Approximate values from a learned model for known or invented materials:

[ML-r2SCAN+rVV10 with HSE06 band edges] Rh(111) on LaInO3(100) (orthorhombic perovskite structure): Schottky barrier to the conduction band = 1.84 eV
[ML-r2SCAN+rVV10 with HSE06 band edges] BaSO₄(001)–Na(110) interface: Schottky barrier to the conduction band = 2.10 eV